Surrogate-model predictions

We ran surrogate r2SCAN+rVV10 on bcc Li(111) on top of B2 TiTc(111) and found that its work of separation per unit area is 2.32 J/m2.